# Learned estimates of DFT results for real and hypothetical materials

- hexagonal Hf5AgSb3 in P63/mcm, #193: ML-r2SCAN+rVV10 shear modulus of elasticity 65 GPa
- cubic NaRa2ReO6 in Fm-3m, #225: ML-PBEsol+U static dielectric constant κ 20
- orthorhombic Tm3ScS6 in F222, #22, scandium-on-sulfur antisite defect (Sc_S): ML-r2SCAN with HSE06 band edges (remark: further charges may be stable; 4f levels left out) (0/+1) level relative to the valence band maximum 2.2 eV
- hexagonal LaAl3 in P63/mmc, #194, (20-23) facet: ML-r²SCAN surface formation energy 1.2 J/m²